Machine-learning estimates, not calculations

crystal, functional, remark, result
tetragonal TiH2 (101)/orthorhombic Ag2GeO3 (010) interface, estimated r2SCAN+rVV10, this method failed a lab check: work of separation, work of separation per unit area 1.86 J/m^2
Pnma ZrPtGe(101) on I-4 Ti3Ge(101), estimated r2SCAN+rVV10, -, work of separation per unit area 3.78 J/m^2
rhombohedral Ni3S2 (21-31)/hexagonal La (0001) interface, estimated r2SCAN+rVV10, -, work of separation per unit area 2.83 J/m^2
cubic Ti2C (100)/hexagonal YCuO2 (11-22) interface, estimated r2SCAN+rVV10, this method failed a lab check: work of separation, work of separation per unit area 2.2 J/m^2
CuAu-type NbIr (100)/zircon-type HfSiO4 (101) interface, estimated r2SCAN+rVV10, this method failed a lab check: work of separation, work of separation per unit area 2.1 J/m^2
Ti(0001) on Ta3N5(011) (pseudobrookite structure), estimated r2SCAN+rVV10, this method failed its lab check, interface separation energy 3.67 J/m^2
hexagonal Ti (10-11)/rhombohedral CdCl2 (0001) interface, estimated r2SCAN+rVV10, this method failed a lab check: work of separation, work of separation per unit area 1.99 J/m^2
fcc Cu (100)/cubic Cu3Au (111) interface, estimated r2SCAN+rVV10, -, work of separation per unit area 3.12 J/m^2